Mg$_5$CdInAsPb (Immm) by ML-r2SCAN -> resistivity times mean free path along best axis 27.5 ×10⁻¹⁶ Ω m²
Ta4VB6 (Cmmm) by ML-r2SCAN -> resistivity times mean free path along best axis 12.0 ×10⁻¹⁶ Ω m²
LiLa3CuIrPb3 (Pbam) by ML-r2SCAN -> resistivity times mean free path along best axis 32.5 ×10⁻¹⁶ Ω m²
Pt$_3$CdY$_2$Ge$_4$ (P$\bar{4}$m2) by ML-r2SCAN -> resistivity times mean free path along best axis 14.4 ×10⁻¹⁶ Ω m²